Formula & Functional & Remark & n-type Schottky barrier height [eV] \\
\hline
cubic Ir(111)/trigonal CaMg$_2$Bi$_2$(0001) & ML-r2SCAN+rVV10 with HSE06 band edges & this method failed a lab check & 0.4 \\